Machine-learning estimates, not calculations

tetragonal MnIr(112)/cubic TaC(100) interface | surrogate r²SCAN+rVV10 | work of separation 2.9 J m-2
orthorhombic LaRh(111)/cubic LaS(100) interface | surrogate r²SCAN+rVV10 | work of separation 1.3 J m-2
cubic ZrC(100)/trigonal ZrSe2(0001) interface | surrogate r²SCAN+rVV10 (remark: this method failed a lab check: work of separation) | work of separation 0.7 J m-2
γ′-Cu3Al(021)/hexagonal BN(0001) interface | surrogate r²SCAN+rVV10 (remark: this method failed a lab check: work of separation) | work of separation 0.5 J m-2
TiSi2(021) (Cmcm)/hexagonal AuSn(0001) interface | surrogate r²SCAN+rVV10 | work of separation 2.5 J m-2
cubic SrTe(100)/rhombohedral MgCN2(01-12) interface | surrogate r²SCAN+rVV10 | work of separation 0.4 J m-2
α-MoGe2(001)/cubic TiRu(110) interface | surrogate r²SCAN+rVV10 | work of separation 3.8 J m-2
cubic HfW2(110)/fcc Ni(100) interface | surrogate r²SCAN+rVV10 | work of separation 5 J m-2
fcc Pb(111)/monoclinic CuAl(001) interface | surrogate r²SCAN+rVV10 | work of separation 1.8 J m-2
rhombohedral PdCoO2(01-12)/trigonal SrZn2P2(0001) interface | surrogate r²SCAN+rVV10 (remark: this method failed a lab check: work of separation) | work of separation 0.9 J m-2
Cu3Au(111) bonded to NiSi(011) | surrogate r²SCAN+rVV10 (remark: this method has passed no lab check, and failed one on pairs that react) | work of separation 2.8 J m-2
bcc Ta(110)/hexagonal LaSeF(10-12) interface | surrogate r²SCAN+rVV10 (remark: this method failed a lab check: work of separation) | work of separation 1.8 J m-2
tetragonal CaHCl(001)/tetragonal Cu2S(100) interface | surrogate r²SCAN+rVV10 | work of separation 0.3 J m-2
bcc Mo(110)/fcc Pd(111) interface | surrogate r²SCAN+rVV10 | work of separation 5.1 J m-2
P-31c Ti6O(10-10) on Pcca BiGaO3(100) | surrogate r²SCAN+rVV10 (remark: this method failed a lab check: work of separation) | work of separation 4.4 J m-2
rhombohedral Bi(01-12)/hexagonal PrBr3(11-20) interface | surrogate r²SCAN+rVV10 (remark: this method failed a lab check: work of separation) | work of separation 0.2 J m-2
fluorite CaF2(111)/rhombohedral KErTe2(0001) interface | surrogate r²SCAN+rVV10 | work of separation 0.2 J m-2
tetragonal CoPt(001)/trigonal Er2O2Se(0001) interface | surrogate r²SCAN+rVV10 (remark: this method failed a lab check: work of separation) | work of separation 2 J m-2
monoclinic TiO(20-1)/hexagonal Cr2AlC(10-10) interface | surrogate r²SCAN+rVV10 | work of separation 1.8 J m-2
Rh(001) bonded to ScN(001) | surrogate r²SCAN+rVV10 (remark: this method failed its lab check) | work of separation 2.6 J m-2
cubic HfN(100)/rhombohedral AgInO2(01-12) interface | surrogate r²SCAN+rVV10 (remark: this method failed a lab check: work of separation) | work of separation 3.1 J m-2
orthorhombic Ir2Si(001)/bcc V(110) interface | surrogate r²SCAN+rVV10 | work of separation 5.3 J m-2
Fd-3m Bi2Ru2O7(111) on Fm-3m PbS(111) | surrogate r²SCAN+rVV10 (remark: this method failed a lab check: work of separation) | work of separation 0.6 J m-2
V(110) bonded to SnO2-terminated BaSnO3(001) | surrogate r²SCAN+rVV10 (remark: this method failed a lab check: a work of adhesion's change between two substrates) | work of separation 4.3 J m-2